Rough figures, taken from calculations and perturbed at random

monoclinic ordered Hf0.5Zr0.5O2 in Pc, monoclinic, pair made of La on the Hf site and Y on the Zr site, alloy with ordered site occupancy / approximate HSE06 hybrid DFT / complex binding energy for neutral defects (isolated defects minus complex) 0.95 eV